Estimates, from a fitted model

# ML-estimated lattice parameter c [Å]
Na2SnMoO6 (space group R-3) is 17.15
strontium titanium chloride SrTiCl6 (space group R-3m, no. 166) is 13.29
LiLa2ScO6 (space group R-3) is 14.82
CsB5H5 (space group P6_422, no. 181) is 8.44
Ag3As0.13Sb0.87S3 (space group R3c, no. 161) is 9.54
Dy0.9Y0.1MnO3 (space group P63cm) is 11.31
BaGa2Pt0.8Pd0.2O5 (space group P4/mbm, no. 127) is 5.66
Ba3NiIrO6 (space group R-3c) is 11.80
lithium yttrium sulfide LiYS2 (space group R-3m, no. 166) is 18.06
O3VS6 (space group P6322) is 6.36
Mn(SH)2 (space group P-3m1, no. 164) is 6.53
RbNdEuH2O2 (space group I4/mmm, no. 139) is 13.67
LiZn0.99Mg0.01FeF6 (space group P42/mnm) is 9.29
niobium molybdenum boride Nb0.6Mo0.4B2 (space group P6/mmm, no. 191) is 4.086
TmNi4C (space group P6/mmm) is 5.98
Li-Ce-Bi compound LiCeBi (space group P-62m, no. 189) is 6.10
Pr-Nd-Ni-Bi compound Pr0.75Nd0.25Ni0.72Bi2.14 (space group P4/nmm, no. 129) is 9.09
aluminum yttrium carbide Al3YC3 (space group P6_3/mmc, no. 194) is 17.32
sodium cadmium phosphide NaCdP (space group P4/nmm, no. 129) is 6.25
SmAgGe (space group P-62m) is 3.997
palladium gallium niobium oxide Pd2GaNbO6 (space group I4/m, no. 87) is 8.88
Sr-Bi-Ti compound SrBi2Ti4 (space group I4/mcm, no. 140) is 6.34
Cs3Sb2Br8.1I0.9 (space group P-3m1, no. 164) is 10.33
LiCa3RuO6 (space group R-3c) is 11.31
beryllium potassium oxide BeK6O4 (space group P6_3mc, no. 186) is 7.94
Sr0.9955Pr0.003Ge0.33Zr0.67O3 (space group I4/mcm, no. 140) is 9.51
strontium copper zinc phosphide Sr3Cu2Zn2P4 (space group P-3m1, no. 164) is 14.56
YbNi2B2N (space group I4/mmm, no. 139) is 9.87
Ce-Hf-Pd-Ga compound CeHf0.15Pd0.85Ga6 (space group P4/mmm, no. 123) is 11.26
yttrium iron carbide Y11Fe3C18 (space group R-3, no. 148) is 6.96
CeO0.15F0.85BiSe2 (space group P4/nmm, no. 129) is 16.19
La0.9Sr0.1Fe0.75Ni0.25O3 (space group R-3c, no. 167) is 16.21